Calculated results with some random noise added

With approximate HSE06, we obtain for the Ca_Ga-V_O pair in beta-Ga2O3 [C2/m] a defect-pair binding energy for Ca_Ga(-1) + v_O(0) → Ca_Ga–v_O(-1) of 0.35 eV.
Calculations on a Si_N substitution next to Ti replacing a Si atom in β-Si3N4 with approximate HSE06 yield a charge-conserving binding energy for Si_N(+2) + Ti_Si(0) → Si_N–Ti_Si(+2) of 1.99 eV.
With approximate HSE06, we obtain for Br(i)^-1 in quartz-type GeO2 a hopping barrier for long-range diffusion (along [0 0 1]) of 0 eV.
With approximate HSE06, we obtain for a C atom occupying a N site paired with substitutional Si on the Ga sublattice in wurtzite GaN a E(+1/0) − E_VBM of 0.48 eV.
With approximate HSE06, we obtain for the 1NN complex of the H interstitial with Zn on the Al sublattice in wurtzite AlN [P63mc] a binding energy of the pair in charge state +1 of 0.95 eV.
With approximate HSE06, we obtain for the first-neighbour pair formed by substitutional B on the C site and B at a site normally held by C in C [Fd-3m] a binding energy (positive if they attract) (Fermi level at mid-gap) of -1.96 eV.
Calculations on the 1NN complex of a single Ti atom replacing Zr with one O atom in an interstitial position in monoclinic ZrO2 [P21/c] with approximate HSE06 yield a binding energy with pair and constituents neutral of 0.32 eV.
Calculations on the nearest-neighbour pair of a vacancy left by a missing Si atom and an empty O lattice site in orthorhombic Si2N2O with approximate HSE06 yield a transition level above valence band (-1/-2) of 2.99 eV.
Calculations on a nearest-neighbor pair of titanium in place of one hafnium atom and aluminum replacing a hafnium atom in monoclinic HfO2 with approximate HSE06 (remark: the host may rearrange around Al_Hf–Ti_Hf(+1); the host may rearrange around Al_Hf(+1)) yield a binding energy (positive if they attract) (Al_Hf(+1) + Ti_Hf(0) → Al_Hf–Ti_Hf(+1)) of -0.01 eV.
Calculations on the N_O-V_O pair in anatase TiO2 with approximate HSE06 (remark: N_O–v_O(+1) is lower with its parts further apart; a level of N_O–v_O may be missing) yield a fixed-charge binding energy for N_O(-1) + v_O(+2) → N_O–v_O(+1) of -0.22 eV.
Calculations on one N atom in place of a host O atom paired with a single Ge atom replacing Y at nearest-neighbour distance in cubic Y2O3 [Ia-3] with approximate HSE06 (remark: Ge_Y–N_O(+5) may not be converged) yield a defect-pair binding energy for Ge_Y(+1) + N_O(+4) → Ge_Y–N_O(+5) of 0.23 eV.
With approximate r2SCAN, we obtain for S_N–V_N pair in TaN [P-6m2] (WC-type) an energy barrier for diffusion (excluding formation) (within the (0 0 1) plane) of 4.87 eV.
Calculations on the F_S-P_S pair in bulk 2H-MoS2 with approximate HSE06 yield a depth of the 0/-1 level below the CBM of -0.05 eV.
With approximate HSE06, we obtain for Mg in place of one Si atom next to Ti substituting for Si in 4H-SiC [P63mc] a charge-neutral pair binding energy of 0.23 eV.
Calculations on W(i) carrying total charge +2 in CaF2 (fluorite-type) with approximate r2SCAN (remark: 4 of the search's elastic bands or relaxations gave no result, which could hide a lower path; r2SCAN's barrier changed by -0.58 eV from the smaller supercell to the larger, so it may not be converged in the cell's size; The program warned of excitonic_instability at the lowest form or on the highest hop, so an electronic state may not be the lowest; At the highest saddle the closed shell isn't the lowest electronic state) yield a migration energy (in all three dimensions) of 3.58 eV.
Calculations on the nearest-neighbour pair of the La_Zr substitutional defect and N on the O sublattice in ZrSiO4 [I41/amd] with approximate HSE06 (remark: La_Zr–N_O(+3) may not be converged; the host may rearrange around La_Zr–N_O(+3)) yield a thermodynamic +3/+1 level above the valence band of 1.54 eV.
Calculations on the nearest-neighbour pair of Cl at a site normally held by Se and the Al_Zn substitutional defect in zinc-blende ZnSe [F-43m] with approximate HSE06 (remark: the host may rearrange around Al_Zn–Cl_Se(0)) yield a transition level above valence band (+2/0) of 2.42 eV.
Calculations on nitrogen at an oxygen site paired with a missing oxygen atom in litharge-type SnO with approximate HSE06 yield a binding energy with pair and constituents neutral of 0.42 eV.
Calculations on the Be_Ga-Si_Ga pair in CuAu-type InGaAs2 (an ordered alloy) with approximate HSE06 (remark: Be_Ga–Si_Ga(0) can rearrange into a lower defect) yield a charge-conserving binding energy for Be_Ga(-1) + Si_Ga(+1) → Be_Ga–Si_Ga(0) of 0.5 eV.
With approximate HSE06, we obtain for a vacant Si site beside a Sn_Si substitution in alpha-quartz SiO2 [P3221] (remark: Sn_Si–v_Si(-1) can rearrange into a lower defect; Sn_Si–v_Si(-2) can rearrange into a lower defect; Sn_Si–v_Si(-2) may not be converged; Sn_Si–v_Si can rearrange into a lower defect) a charge transition level (-1/-2) below the conduction band minimum of 2.35 eV.
With approximate HSE06, we obtain for Ga on Si's site next to Ga on Si's site in diamond cubic Si [Fd-3m] a binding energy for all-neutral constituents of 1.35 eV.
Calculations on the nearest-neighbour pair of a single P atom replacing Ge and the P_Si substitutional defect in zinc-blende SiGe [F-43m] (an ordered alloy) with approximate HSE06 (remark: P_Ge–P_Si(+2) can rearrange into a lower defect; P_Ge–P_Si can rearrange into a lower defect; P_Si(+1) can rearrange into a lower defect) yield a defect-pair binding energy for P_Ge(+1) + P_Si(+1) → P_Ge–P_Si(+2) of -0.6 eV.
With approximate HSE06, we obtain for the N_O substitutional defect next to substitutional Sr on the La site in hexagonal La2O3 [P-3m1] (remark: the host may rearrange around N_O–Sr_La(0)) a neutral-state association energy of 1.92 eV.
Calculations on Cu on the Ga site next to Si on the Ga site in ZB GaAs with approximate HSE06 yield a 0/-1 thermodynamic level below the CBM of 1.26 eV.
Calculations on a complex of a single Al vacancy and the H_i defect at nearest-neighbour separation in α-Al2O3 with approximate HSE06 (remark: v_Al can rearrange into a lower defect) yield a binding energy (attraction positive) for v_Al(-3) + H_i(+1) → v_Al–H_i(-2) of 2.49 eV.
Calculations on the Mo-on-W substitution and the H_i defect side by side in bulk 2H-WSe2 with approximate HSE06 yield a defect-pair binding energy for Mo_W(0) + H_i(0) → Mo_W–H_i(0) of -0.41 eV.
Calculations on the nearest-neighbour configuration of the Sc-on-Hf substitution and N on the O sublattice in HfZrO4 [Pc] (an ordered alloy) with approximate HSE06 yield an energy lowering upon pairing, N_O(+3) + Sc_Hf(-1) → N_O–Sc_Hf(+2) of 1.43 eV.
Calculations on Ar migration by the interstitial mechanism in GaP [F-43m] (zinc-blende, charge 0) with approximate r2SCAN yield a long-range migration barrier (in all three dimensions) of 0.83 eV.
Calculations on Mn atom at an interstitial site [+2] in YOF (rhombohedral, unpaired electrons: 5) with approximate r2SCAN (remark: In r2SCAN the search met a form with two or more host atoms on other elements' sites, 2.6 eV under the path's top) yield a migration barrier (within the (0 0 1) plane) of 2.88 eV.
Calculations on a vacant Zn site beside N on the O site in zincite (ZnO) with approximate HSE06 (remark: N_O–v_Zn can rearrange into a lower defect) yield a neutral binding energy of 2.74 eV.
With approximate HSE06, we obtain for Hf on In's site next to Zn on In's site in bixbyite In2O3 [Ia-3] a binding energy for all-neutral constituents of 2.66 eV.